Properties predicted by machine learning for possibly hypothetical materials (not first-principles results):

Q: What does ML-r²SCAN give for triclinic ordered GeTe0.75Se0.25 [#2]?
A: The shear modulus is 16 GPa.